Machine-learning estimates (not calculations)

We ran ML-DFT (r2SCAN) on Ta4Zn16Ga24Pt6Rh5 (No. 47) and found that its reflectivity at 633 nm is 57.9 %.